Estimates, from a fitted model

Columns: ML-estimated melting point [K]; ML-estimated formation enthalpy [eV per atom]; ML-estimated thermal conductivity κ [W/(m K)]; ML-estimated highest phonon frequency [cm^-1]
bromine(I) chloride: 219 -0.12 1.24 414
Sm26Al9Ru8: 1105 -0.42 0.95 261
Ti9O13: 2083 -3.15 4.98 647
PrBiO3 (space group Pnma): 1673 -2.48 1.22 579
AlDyIr: 1877 -0.91 15.0 317
Cs2Br6Se: 899 -1.08 0.498 220
LaO4: 1320 -2.01 2.63 1084
Cs3GdAg2I8: 843 -1.35 0.302 153
Ta0.96V0.04: 3032 -0.02 41.3 203
TbIn3I2O5: 1594 -2.06 1.68 720
LiAl3 (space group Pm-3m): 958 -0.12 124 348
EuMgCd5SnS9: 1357 -1.03 1.28 364
Gd4Si3O12: 2092 -3.62 3.03 968
germanous chloride: 415 -0.91 1.57 310
SrScBr5: 874 -2.13 0.77 260
SrNiPF: 1442 -2.08 6.9 382
Co2ScGa2: 1414 -0.50 22.0 309
BaGa2S6Sn (space group R3): 1277 -1.16 0.90 402
CeTe1.75Se0.1: 1748 -1.58 1.44 164
ZrCu2Se3: 1273 -0.87 1.18 247
Br3N: 249 0.20 1.33 793
La2Dy: 1266 -0.04 9.7 125
As3OsI9O5: 534 -0.58 1.01 719
KCNF: 509 -1.26 1.54 1922
Ga2Pb: 399 0.03 19.5 162
Zr2Cu7: 1303 -0.16 26.2 242
Li3Ir2 (space group P4_2/mnm): 1210 -0.18 48.2 460
trifluoroarsine: 299 -2.19 1.29 686
platinum(II) fluoride: 1049 -1.22 9.1 466
Rb3CeH6: 845 -0.44 1.99 1261
yttrium tungstate: 1401 -2.76 2.81 990
Ho2(WO4)3: 1521 -2.76 2.28 975